Machine-learning estimates, not calculations

Formula  Case  Functional  Remark  Result
2H-WSe2  Br_Se-Sc_W associate  ML-predicted HSE06 hybrid DFT  shallow levels aren't counted  transition level ε(0/1−) measured from the VBM 0.28 eV
4H-SiC  F_C-Se_Si associate  estimated HSE06 hybrid DFT  shallow levels aren't counted  transition level ε(2+/1+) measured from the VBM 1.44 eV
bixbyite Y2O3  B_Y-Na_i associate  ML-predicted HSE06 hybrid DFT  shallow levels aren't counted  transition level ε(3+/2+) measured from the VBM 0.3 eV
diamond-cubic Ge  S_Ge-Be_i associate  ML-HSE06 hybrid DFT  shallow levels aren't counted  transition level ε(2+/0) measured from the VBM 0.35 eV